amorphous In71W23Zn6 oxide; ML-r2SCAN with HSE06's shift (remark: a learned potential made the glass; this method failed a lab check); estimated Tauc gap 3.3 eV
amorphous Ti61Ta20Nb19 oxide; ML-r2SCAN with HSE06's shift (remark: a learned potential made the glass; this method failed a lab check); estimated Tauc gap 4.1 eV
amorphous Si83Ti10B7 oxide; ML-r2SCAN with HSE06's shift (remark: a learned potential made the glass; this method failed a lab check); estimated Tauc gap 5.2 eV
glassy Te-Ga-In (42 at.% Ga and 13 at.% In, balance Te); ML-r2SCAN with HSE06's shift (remark: a learned potential made the glass; this method failed a lab check); estimated Tauc gap 0.8 eV
amorphous Ge31Se62Ti7; ML-r2SCAN with HSE06's shift (remark: a learned potential made the glass; this method failed a lab check); estimated Tauc gap 1.5 eV
glassy zirconium silicon tantalum oxide (Zr$_{0.43}$Si$_{0.29}$Ta$_{0.28}$O$_{2.14}$); ML-r2SCAN with HSE06's shift (remark: a learned potential made the glass; this method failed a lab check); estimated Tauc gap 5.1 eV
amorphous Zr40Si34Ti17Ta9 oxide; ML-r2SCAN with HSE06's shift (remark: a learned potential made the glass; this method failed a lab check); estimated Tauc gap 4.6 eV
glassy lanthanum titanium oxide (La$_{0.77}$Ti$_{0.23}$O$_{1.615}$); ML-r2SCAN with HSE06's shift (remark: a learned potential made the glass; this method failed a lab check); estimated Tauc gap 4.7 eV
amorphous Si68K17P15 oxide; ML-r2SCAN with HSE06's shift (remark: a learned potential made the glass; this method failed a lab check); estimated Tauc gap 7.0 eV
glassy aluminum magnesium gallium oxide (Al$_{0.43}$Mg$_{0.31}$Ga$_{0.26}$O$_{1.345}$); ML-r2SCAN with HSE06's shift (remark: a learned potential made the glass; this method failed a lab check); estimated Tauc gap 4.2 eV
glassy zinc magnesium aluminum oxide (Zn$_{0.62}$Mg$_{0.31}$Al$_{0.07}$O$_{1.035}$); ML-r2SCAN with HSE06's shift (remark: a learned potential made the glass; this method failed a lab check); estimated Tauc gap 2.7 eV
amorphous Y39La32Ta29 oxide; ML-r2SCAN with HSE06's shift (remark: a learned potential made the glass; this method failed a lab check); estimated Tauc gap 5.1 eV
glassy AlSiON (25 at.% Al, 15.3 at.% Si, 42.3 at.% O and 17.3 at.% N); ML-r2SCAN with HSE06's shift (remark: a learned potential made the glass; this method failed a lab check); estimated Tauc gap 5.2 eV
glassy boron silicon aluminum oxide (B$_{0.45}$Si$_{0.31}$Al$_{0.24}$O$_{1.655}$); ML-r2SCAN with HSE06's shift (remark: a learned potential made the glass; this method failed a lab check); estimated Tauc gap 7.3 eV
glassy indium germanium tungsten oxide (In$_{0.6}$Ge$_{0.31}$W$_{0.09}$O$_{1.79}$); ML-r2SCAN with HSE06's shift (remark: a learned potential made the glass; this method failed a lab check); estimated Tauc gap 3.2 eV
amorphous Hf78Ta22 oxide; ML-r2SCAN with HSE06's shift (remark: a learned potential made the glass; this method failed a lab check); estimated Tauc gap 5.0 eV